Machine-learning estimates for possibly hypothetical materials (not simulated directly)

* W(110)/CoSi<sub>2</sub>(110) interface: ML-r2SCAN+rVV10 (remark: this method failed a lab check) work of separation 4.88 J/m²
* Ni(001)/Na<sub>2</sub>O(110) interface: ML-r2SCAN+rVV10 (remark: this method failed a lab check) work of separation 1.49 J/m²
* Ni(111)/CeO<sub>2</sub>(110) interface: ML-r2SCAN+rVV10 (remark: this method failed a lab check) work of separation 1.75 J/m²
* Cu<sub>3</sub>Au(111)/IrO<sub>2</sub>(101) interface: ML-r2SCAN+rVV10 (remark: this method failed a lab check) work of separation 2.12 J/m²
* Al(001) on BeO(10−10) (wurtzite structure): ML-r2SCAN+rVV10 (remark: this method failed a lab check) work of separation 0.40 J/m²
* Ba(110) on Mg-ended KMgF3(001) (cubic perovskite structure): ML-r2SCAN+rVV10 (remark: this method failed a lab check) work of separation 0.51 J/m²
* Rh(001) on TiN(001) (rock salt structure): ML-r2SCAN+rVV10 (remark: this method failed a lab check) work of separation 3.33 J/m²
* Sr(111)/YF<sub>3</sub>(001) interface: ML-r2SCAN+rVV10 (remark: this method failed a lab check) work of separation 0.85 J/m²
* Al<sub>3</sub>Sc(111)/NaTaO<sub>3</sub>(010) interface: ML-r2SCAN+rVV10 (remark: this method failed a lab check) work of separation 0.71 J/m²
* Tl(0001)/Sr<sub>2</sub>TiO<sub>4</sub>(001) interface: ML-r2SCAN+rVV10 (remark: this method failed a lab check) work of separation 0.56 J/m²
* Ca(111) on ZrN(110) (rock salt structure): ML-r2SCAN+rVV10 (remark: this method failed a lab check) work of separation 2.55 J/m²
* La(001)/Ti-terminated TiB<sub>2</sub>(0001) interface: ML-r2SCAN+rVV10 (remark: this method failed a lab check) work of separation 2.74 J/m²